According to ML-r2SCAN meta-GGA, SiO2/HfO2 (amorphous, oxide dipole layer with Ac/Ta = 75/25) (remark: a learned potential made the glass; this method failed a lab check; the HfO2 is largely crystalline) has a threshold shift of -0.50 V.

At the ML-r²SCAN+rVV10 level, a-Mg55C45 (2.531 g/cm3) (remark: a learned potential made the glass) shows a Young's modulus of 115 GPa.

At the ML-r²SCAN+rVV10 level, the Pb (100)–single-layer arsenene interface shows a unrelaxed work of separation of 0.4 J/m².

At the ML-r2SCAN meta-GGA level, the (112) face of monoclinic Sn3SO5 (space group #9) shows a surface energy of 0.3 J/m².

According to ML-r²SCAN+rVV10 with HSE06 band edges, the CoSn2 (101) (I4/mcm)/CaS (100) (Fm-3m) interface (remark: this method failed a lab check) has an electron barrier of 1.4 eV.

At the ML-r²SCAN with HSE06 band edges level, Ni2Ga3 on c-BN (110) (remark: this method failed a lab check) shows an electron barrier of 2.6 eV.

According to ML-r2SCAN meta-GGA, a-Hf45Ni13Te42 (remark: a learned potential made the glass) has a density of 10.1 g/cm³.

According to ML-HSE06 hybrid DFT, the (210) surface of NH4ScF4 (space group Pnma) (from the bulk band edges) has an ionization potential of 10.2 eV.

According to an ML model of a dielectric-dependent hybrid + spin-orbit coupling, the junction between SrxPb1−xHfO3 (x = 0.5) and KTaO3 on a (001) SrSn0.5Ti0.5O3 substrate (remark: this method failed a lab check) has a hole barrier from the first layer into the second of 1.0 eV.

At the ML-r2SCAN meta-GGA level, amorphous Al42Zr32Zn26 oxide (remark: a learned potential made the glass) shows a static dielectric constant of 15.

According to ML-r²SCAN+D3, amorphous Sb8As5S87 (remark: a learned potential made the glass) has an estimated gap without tail states of 2.0 eV.

At the ML-r2SCAN meta-GGA level, Mn3Ir5 (space group Cmmm) shows a plasma frequency of 4.2 eV.